Hf5Zr35As4P28 (space group P4mm)
functional: ML-DFT (r2SCAN)
plasma frequency: 3.3 eV